Surrogate-model predictions

Im-3m Na(111) on Pnma GdAlO3(110)
functional: ML-r2SCAN+rVV10
remark: this method failed a lab check: work of separation
work of separation W_sep: 0.88 J/m²

Ir3Si(001) (I4/mcm)/YZn(100) (Pm-3m) junction
functional: ML-r2SCAN+rVV10
work of separation W_sep: 4.84 J/m²

lead sulfide (100) (Fm-3m)/rubidium chloride (100) (Fm-3m) junction
functional: ML-r2SCAN+rVV10
work of separation W_sep: 0.24 J/m²

Li(110) on Al2O3(100) (β-gallia structure)
functional: ML-r2SCAN+rVV10
remark: this method failed a lab check: a work of adhesion's change between two substrates
work of separation W_sep: 0.9 J/m²

Nb3Te(111) (Pm-3n)/indium(101) (I4/mmm) junction
functional: ML-r2SCAN+rVV10
work of separation W_sep: 2.5 J/m²

Pnma Cr3C2(001) on C2/m Sr2Ru3O10(100)
functional: ML-r2SCAN+rVV10
work of separation W_sep: 3.44 J/m²

niobium nitride (100) (Fm-3m)/SmSI(0001) (R-3m) junction
functional: ML-r2SCAN+rVV10
remark: this method failed a lab check: work of separation
work of separation W_sep: 0.53 J/m²

gallium(100) (Cmce)/cadmium sulfide (11-20) (P63mc) junction
functional: ML-r2SCAN+rVV10
remark: this method failed a lab check: work of separation
work of separation W_sep: 0.7 J/m²

Pbam Ru5Si3(100) on P42/mnm IrO2(100)
functional: ML-r2SCAN+rVV10
work of separation W_sep: 3.39 J/m²

ErMg(100) (Pm-3m)/ScRh3(110) (Pm-3m) junction
functional: ML-r2SCAN+rVV10
work of separation W_sep: 4.42 J/m²

Imm2 Cu2SnTe3(010) on Fm-3m Rb2PbCl6(110)
functional: ML-r2SCAN+rVV10
remark: this method failed a lab check: work of separation
work of separation W_sep: 0.47 J/m²

dimolybdenum boride (001) (I4/mcm)/HfMo2(100) (Fd-3m) junction
functional: ML-r2SCAN+rVV10
work of separation W_sep: 5.66 J/m²

silver(111) on top of lead tungstate (101)
functional: ML-r2SCAN+rVV10
remark: this method failed a lab check: a work of adhesion's change between two substrates
work of separation W_sep: 0.54 J/m²

palladium monotelluride (10-11) (P63/mmc)/sodium fluoride (100) (Fm-3m) junction
functional: ML-r2SCAN+rVV10
remark: this method failed a lab check: work of separation
work of separation W_sep: 0.22 J/m²

Fm-3m Ca(110) on Fd-3m PrMg2(111)
functional: ML-r2SCAN+rVV10
work of separation W_sep: 1.35 J/m²

ScPt3(111) (Pm-3m)/neodymium orthoborate (011) (Pnma) junction
functional: ML-r2SCAN+rVV10
remark: this method failed a lab check: work of separation
work of separation W_sep: 1.51 J/m²

Pmc21 AlInN2(100) [wurtzite (11-20)] on Pnma SrZnO2(001)
functional: ML-r2SCAN+rVV10
work of separation W_sep: 2.49 J/m²

Pm-3m TiIr3(100) on P-421c Pd4Se(110)
functional: ML-r2SCAN+rVV10
work of separation W_sep: 4.57 J/m²

Fd-3m Si(110) on I41/a CaZnF4(001)
functional: ML-r2SCAN+rVV10
work of separation W_sep: 1.07 J/m²

dimolybdenum carbide (111) (Pbcn)/lanthanum oxyorthosilicate (10-1) (P21/c) junction
functional: ML-r2SCAN+rVV10
remark: this method failed a lab check: work of separation
work of separation W_sep: 1.36 J/m²

titanium digermanide (010) (Fddd)/RbNdS2(0001) (R-3m) junction
functional: ML-r2SCAN+rVV10
remark: this method failed a lab check: work of separation
work of separation W_sep: 0.32 J/m²

GeAsSe(001) (Pnna)/yttrium nitride (100) (Fm-3m) junction
functional: ML-r2SCAN+rVV10
work of separation W_sep: 0.6 J/m²

Fm-3m ErAs(100) on Pnnm RuAs2(010)
functional: ML-r2SCAN+rVV10
remark: this method failed a lab check: work of separation
work of separation W_sep: 1.11 J/m²

NdMg2(100) (Fd-3m)/strontium hydride bromide (001) (P4/nmm) junction
functional: ML-r2SCAN+rVV10
remark: this method failed a lab check: work of separation
work of separation W_sep: 0.43 J/m²

cobalt(0001) (P63/mmc)/titanium(0001) (P63/mmc) junction
functional: ML-r2SCAN+rVV10
work of separation W_sep: 5.15 J/m²

niobium disilicide (10-10) (P6222)/potassium magnesium fluoride (110) (Pm-3m) junction
functional: ML-r2SCAN+rVV10
remark: this method failed a lab check: work of separation
work of separation W_sep: 0.82 J/m²

AuZn(111) (Pm-3m)/germanium(110) (Fd-3m) junction
functional: ML-r2SCAN+rVV10
remark: this method failed a lab check: work of separation
work of separation W_sep: 1.9 J/m²

YAg(110) (Pm-3m)/hafnium oxide (010) (Pbca) junction
functional: ML-r2SCAN+rVV10
remark: this method failed a lab check: work of separation
work of separation W_sep: 1.83 J/m²

R-3m Sb(0001) on Cmcm CsCuO(010)
functional: ML-r2SCAN+rVV10
remark: this method failed a lab check: work of separation
work of separation W_sep: 0.33 J/m²

copper diselenide (010) (Pnnm)/PdGa(100) (P213) junction
functional: ML-r2SCAN+rVV10
work of separation W_sep: 0.96 J/m²

BiGaO3(001) (Pcca)/bismuth vanadate (010) (Pbcn) junction
functional: ML-r2SCAN+rVV10
work of separation W_sep: 1.06 J/m²

Nb5Se4(110) (I4/m)/zirconia(110) (Pca21) junction
functional: ML-r2SCAN+rVV10
remark: this method failed a lab check: work of separation
work of separation W_sep: 1.2 J/m²